Machine-learning estimates, not calculations

When Al on Si's site next to interstitial N in silicon is calculated with ML-HSE06, the binding energy (positive if they attract) (Al_Si(-1) + N_i(+1) → Al_Si–N_i(0)) is 1.15 eV.
We ran surrogate HSE06 on Be on C's site next to interstitial Fe in diamond and found that its binding energy (positive if they attract) (Be_C(-1) + Fe_i(+1) → Be_C–Fe_i(0)) is 4.21 eV.
We ran ML-estimated HSE06 on one Cu atom in place of a host Si atom adjacent to S occupying one O site in alpha-quartz SiO2 and found that its binding energy for all-neutral constituents is 4.39 eV.
When a complex of carbon on the aluminum site and cadmium at an aluminum site in α-Al2O3 is calculated with surrogate HSE06, the defect-pair binding energy for C_Al(+2) + Cd_Al(+1) → C_Al–Cd_Al(+3) is 0.58 eV.
We ran ML-predicted HSE06 on an extra, interstitial nitrogen atom beside a copper atom occupying a silicon site in zircon, ZrSiO4 and found that its binding energy (positive if they attract) (Cu_Si(0) + N_i(+3) → Cu_Si–N_i(+3)) is 1.53 eV.
We ran surrogate HSE06 on a nearest-neighbor pair of a cobalt interstitial and a zirconium atom occupying a gallium site in β-Ga2O3 and found that its binding energy (Fermi level at mid-gap) is -0.9 eV.
When a nearest-neighbor pair of an oxygen interstitial and a Te_Si substitution in 4H-SiC [P63mc] is calculated with estimated HSE06, the complex binding energy for total charge -2 is 0.82 eV.
When a nearest-neighbor pair of an extra, interstitial nickel atom and a lithium atom occupying a lanthanum site in A-La2O3 is calculated with ML-estimated HSE06, the binding energy with pair and constituents neutral is 4.37 eV.
We ran ML-estimated HSE06 on the N_i defect paired with the F_i defect at nearest-neighbour distance in zinc-blende GaSb and found that its fixed-charge binding energy for F_i(-1) + N_i(+1) → F_i–N_i(0) is 0.78 eV.
When Si on Hf's site next to interstitial Li in monoclinic HfO2 [P21/c] is calculated with ML-estimated HSE06, the binding energy, neutral complex from neutral partners is 1.8 eV.
When a missing oxygen atom next to a lithium interstitial in orthorhombic Si2N2O is calculated with ML-predicted HSE06, the complex binding energy for total charge +1 is 0.49 eV.
We ran estimated HSE06 on an extra, interstitial O atom beside Y in place of one Ga atom in zinc-blende GaAs and found that its binding energy, neutral complex from neutral partners is 0.32 eV.